Mg2ZnIn in P4/mmm | ML-r²SCAN | wavelength at the reflectance minimum: 648 nm
ZrTa2N4 in Cmcm | ML-r²SCAN | wavelength at the reflectance minimum: 475 nm
Ca4Ga3Si in Pmm2 | ML-r²SCAN | wavelength at the reflectance minimum: 478 nm
TiNb6Au in Amm2 | ML-r²SCAN | wavelength at the reflectance minimum: 411 nm